Crystal  Symmetry  Functional  Result
ZnGaAl  Pmmn, No. 59  ML-r2SCAN meta-GGA  universal anisotropy index 1.10
Na3Sc(BO3)2  P21/c, No. 14  ML-r2SCAN meta-GGA  cohesive energy 5.71 eV/atom